Approximate values: calculated results with some random noise added.

Here the electron barrier for a film of trigonal HfTe2(0001) on cubic AlAs(110) (remark: this method failed a lab check: a barrier's change between two metals on one substrate) is given by approximate r2SCAN+rVV10 with HSE06 band edges as about 0.6 eV.
Going by approximate r2SCAN with HSE06 band edges, the electron barrier for TaIr3 on GaN(000-1) (remark: this method failed its lab check) should be about 2.72 eV.
The approximate r2SCAN with HSE06 band edges result for the electron barrier of CaMg2/Si(111) (remark: this method failed its lab check) is -0.02 eV.
Based on approximate r2SCAN with HSE06 band edges, the electron barrier for Os/α-Ga2O3(11-20) (remark: this method failed its lab check) is estimated at 1.65 eV.
What does approximate r2SCAN+rVV10 with HSE06 band edges give for the electron barrier of a film of trigonal Ta2N(11-2-1) on tetragonal CdSnAs2(110) (remark: this method failed a lab check: a barrier's change between two metals on one substrate)? about -0.3 eV.
